Surrogate-model predictions

compound & system & theory & result \\
\hline
bulk 2H-WSe2 & Si_int with charge 0 & ML-predicted HSE06 & migration barrier 0.9 eV \\
zinc-blende ZnSe & mobile interstitial Zr in the +4 charge state & estimated HSE06 & migration enthalpy 1.7 eV \\